Output of a DFT surrogate for known or invented materials.

When a La0.5Bi0.5Ga0.75In0.25O3/Ba0.5Pb0.5TiO3 heterostructure on a (001) La0.5Bi0.5AlO3 substrate is calculated with an ML model of a dielectric-dependent hybrid with spin–orbit coupling (remark: this method failed a lab check), the electron barrier from the first layer into the second is -1.29 eV.
When ScCo2BC (130) (Cmcm) is calculated with ML-r2SCAN, the adsorption energy of H by r2SCAN is -0.86 eV.